| Compound | Symmetry | Case | Theory | Defect formation energy [eV] |
|---|---|---|---|---|
| ScInN2 | I41/amd | neutral N vacancy, N-rich | ML-r2SCAN | 2.05 |
| Zn3(SbO4)2 | P21/c | neutral O vacancy, O-rich | ML-r2SCAN | 2.47 |
| ordered BeS0.6Se0.4 | I-4m2 | neutral Se monovacancy (V_Se), selenium-rich environment | ML-r2SCAN | 5.10 |
| C4Cr4Pa | I4/m | neutral C monovacancy (V_C), carbon-rich environment | ML-r2SCAN | 1.73 |
| CoFeGe2Y | I-4m2 | neutral Ge monovacancy (V_Ge), germanium-rich environment | ML-r2SCAN | 2.61 |
| NaAc2SbO6 | P21/c | neutral O vacancy, O-rich | ML-r2SCAN | 4.55 |
| Sc45Au14CN7O9 | I4/mmm | neutral O vacancy, O-rich | ML-r2SCAN | 6.69 |
| AsGa3P2 | P6_3mc | neutral P monovacancy (V_P), phosphorus-rich environment | ML-r2SCAN+rVV10 | 3.90 |
| NiRhSr2 | Amm2 | neutral Sr monovacancy (V_Sr), strontium-rich environment | ML-r2SCAN | 2.26 |
| GeN17Zr17 | P-3 | neutral N monovacancy (V_N), nitrogen-rich environment | ML-r2SCAN | 2.46 |
| LaHfRh6 | R3m | neutral Rh vacancy, Rh-rich | ML-r2SCAN | 1.14 |
| IrO4Si | Pmma | neutral Ir monovacancy (V_Ir), iridium-rich environment | ML-r2SCAN | 4.64 |